| Crystal | Method | Remark | Form. energy [eV/atom] |
|---|---|---|---|
| a-Se-Sb-As (35 at.% Sb and 19 at.% As, balance Se) | ML-r²SCAN+D3 | a learned potential made the glass | -0.1 |
| amorphous Al75Sr18Si7 oxide | ML-DFT (r2SCAN) | a learned potential made the glass | -3.2 |
| a-Se-Sb-S-Al (9 at.% Sb, 4 at.% S and 3 at.% Al, balance Se) | ML-r²SCAN+D3 | a learned potential made the glass | 0.0 |
| a-Ge-Se-Si (42 at.% Se and 11 at.% Si, balance Ge) | ML-r²SCAN+D3 | a learned potential made the glass | -0.1 |
| amorphous Si76Pd24 oxynitride with 29% N | ML-DFT (r2SCAN) | a learned potential made the glass | -2.1 |
| a-Se-As-Ge (23 at.% As and 17 at.% Ge, balance Se) | ML-r²SCAN+D3 | a learned potential made the glass | -0.1 |
| a-MgScON (30.4 at.% Mg, 17.1 at.% Sc, 45.7 at.% O and 6.8 at.% N) | ML-DFT (r2SCAN) | a learned potential made the glass | -2.7 |
| amorphous strontium silicon lanthanum oxide (Si/(Sr+Si+La) = 0.19, La/(Sr+Si+La) = 0.08) | ML-DFT (r2SCAN) | a learned potential made the glass | -3.1 |
| amorphous magnesium silicon aluminum yttrium oxide (Si/(Mg+Si+Al+Y) = 0.36, Al/(Mg+Si+Al+Y) = 0.2, Y/(Mg+Si+Al+Y) = 0.05) | ML-DFT (r2SCAN) | a learned potential made the glass | -3.0 |
| amorphous Se17Sb8Te75 | ML-r²SCAN+D3 | a learned potential made the glass | 0.1 |
| a-Te-Ge-As (38 at.% Ge and 13 at.% As, balance Te) | ML-r²SCAN+D3 | a learned potential made the glass | 0.1 |
| a-Te-Ge-As-Si (39 at.% Ge, 16 at.% As and 5 at.% Si, balance Te) | ML-r²SCAN+D3 | a learned potential made the glass | 0.1 |
| amorphous Al57Sc43 oxynitride with 9% N | ML-DFT (r2SCAN) | a learned potential made the glass | -3.1 |
| amorphous silicon magnesium oxide (Mg/(Si+Mg) = 0.38) | ML-DFT (r2SCAN) | a learned potential made the glass | -2.9 |
| amorphous yttrium silicon oxide (Si/(Y+Si) = 0.47) | ML-DFT (r2SCAN) | a learned potential made the glass | -3.4 |
| a-Sb-Se-Si-Te (31 at.% Se, 21 at.% Si and 10 at.% Te, balance Sb) | ML-r²SCAN+D3 | a learned potential made the glass | -0.1 |
| amorphous Si83La13Mg4 oxide | ML-DFT (r2SCAN) | a learned potential made the glass | -3.0 |
| amorphous Ge32Sb6Se27Te35 | ML-r²SCAN+D3 | a learned potential made the glass | 0.0 |
| amorphous Sb50Ti40Ta10 oxide | ML-DFT (r2SCAN) | a learned potential made the glass | -2.3 |
| amorphous tantalum silicon oxide (Si/(Ta+Si) = 0.33) | ML-DFT (r2SCAN) | a learned potential made the glass | -2.9 |
| amorphous La47Si47Ti6 oxide | ML-DFT (r2SCAN) | a learned potential made the glass | -3.4 |
| a-As-Ge-Al (23 at.% Ge and 6 at.% Al, balance As) | ML-r²SCAN+D3 | a learned potential made the glass | -0.1 |
| a-SiSrMgON (20.6 at.% Si, 13.3 at.% Sr, 6.5 at.% Mg, 56.6 at.% O and 3 at.% N) | ML-DFT (r2SCAN) | a learned potential made the glass | -3.0 |
| a-Te-Se (42 at.% Se, balance Te) | ML-r²SCAN+D3 | a learned potential made the glass | 0.1 |